Machine-learning estimates (not calculations)

K2NiF4-type Ba2ZrS4(001)/cubic CuI(110) was studied in ML-r2SCAN+rVV10, where its interfacial dipole equals -1.44 eV. face-centered cubic Pd(100)/B1 NaI(100) was studied in ML-r2SCAN+rVV10, where its interfacial dipole equals 1.82 eV. Within ML-r2SCAN+rVV10, hexagonal AlN(10-10)/cubic BN(100) is found to have an interfacial dipole of -1.28 eV. Within ML-r2SCAN+rVV10, Pm-3m ThTe(110) on P63/mmc SrCuAs(11-20), fit 3 is found to have an interfacial dipole of -0.49 eV. Within ML-r2SCAN+rVV10, cubic Sc2O3(110)/tetragonal LaCuOSe(100) is found to have an interfacial dipole of -0.46 eV. rhombohedral MoB2(10-14)/anosovite-type Ta3N5(001) was studied in ML-r2SCAN+rVV10, where its interfacial dipole equals 1.30 eV. monoclinic TiO(001)/orthorhombic BiTaO4(010) was studied in ML-r2SCAN+rVV10, where its interfacial dipole equals 0.49 eV. Within ML-r2SCAN+rVV10, face-centered cubic Ag(100)/rhombohedral SrCN2(01-12) is found to have an interfacial dipole of 1.41 eV. cubic KMgF3(110)/cubic AlSb(110) was studied in ML-r2SCAN+rVV10, where its interfacial dipole equals -1.34 eV. Fd-3m Si(110) on P4/mmm K2PdCl4(100) was studied in ML-r2SCAN+rVV10, where its interfacial dipole equals 1.52 eV. Within ML-r2SCAN+rVV10, cubic BaO(100)/L-Mg2NF(100) is found to have an interfacial dipole of -1.67 eV. hexagonal Tm(10-11)/orthorhombic CaCl2(100) was studied in ML-r2SCAN+rVV10, where its interfacial dipole equals -0.52 eV. Within ML-r2SCAN+rVV10, face-centered cubic Rh(111)/tetragonal BaTiO3(100), coincidence cell 2 is found to have an interfacial dipole of 0.41 eV. Within ML-r2SCAN+rVV10, cubic Ar(111)/tetragonal RbN3(100) is found to have an interfacial dipole of -0.17 eV. P4/mmm PdHg(110) on Pnma GeSe(001) was studied in ML-r2SCAN+rVV10, where its interfacial dipole equals 0.06 eV. Within ML-r2SCAN+rVV10, tetragonal MoSi2(110)/hexagonal Si3N4(11-20) is found to have an interfacial dipole of -1.42 eV. Im-3m Ir3Ge7(110) on R-3m MgAl2Se4(0001) was studied in ML-r2SCAN+rVV10, where its interfacial dipole equals 0.62 eV. rhombohedral ZnGeO3(0001)/hexagonal GaN(11-20) was studied in ML-r2SCAN+rVV10, where its interfacial dipole equals -0.73 eV. Within ML-r2SCAN+rVV10, P63/mmc WSe2(0001) on Pnma LaScO3(111) is found to have an interfacial dipole of 0.25 eV. Within ML-r2SCAN+rVV10, Fm-3m K2Te(111) on F-43m LiAlGe(110) is found to have an interfacial dipole of -1.85 eV. Pmn21 Ag3PS4(010) on I-42d CuInS2(110) was studied in ML-r2SCAN+rVV10, where its interfacial dipole equals -0.14 eV. tetragonal AlInP2(112) [zincblende (110)]/orthorhombic perovskite YScO3(001) was studied in ML-r2SCAN+rVV10, where its interfacial dipole equals 1.49 eV. Within ML-r2SCAN+rVV10, Fm-3m SnF3(100) on C2/m AlNbO4(001) is found to have an interfacial dipole of 0.72 eV. orthorhombic HfSi(110)/cubic ZnTe(110) was studied in ML-r2SCAN+rVV10, where its interfacial dipole equals -0.46 eV. Within ML-r2SCAN+rVV10, hexagonal MoTe2(0001)/cubic KZnF3(110) is found to have an interfacial dipole of -0.02 eV. Fm-3m ZrO2(111) on Pna21 CdP2(100) was studied in ML-r2SCAN+rVV10, where its interfacial dipole equals -0.08 eV. Within ML-r2SCAN+rVV10, Fm-3m Pt(111) on P63/mmc Zr2N2S(0001) is found to have an interfacial dipole of 1.17 eV. Within ML-r2SCAN+rVV10, Fm-3m CeO2(110) on P4mm BaTiO3(110), fit 4 is found to have an interfacial dipole of -0.90 eV. Pm-3m RbCaF3(100) on I4/mmm Bi2O2Te(112) was studied in ML-r2SCAN+rVV10, where its interfacial dipole equals -1.07 eV. Within ML-r2SCAN+rVV10, wurtzite-derived Mg2PN3(100)/cubic GeTe(111) is found to have an interfacial dipole of -1.68 eV. Within ML-r2SCAN+rVV10, orthorhombic SiS2(100)/monoclinic BiVO4(010) is found to have an interfacial dipole of -0.32 eV. cubic InSb(100)/t-ZrO2(100) was studied in ML-r2SCAN+rVV10, where its interfacial dipole equals 1.21 eV.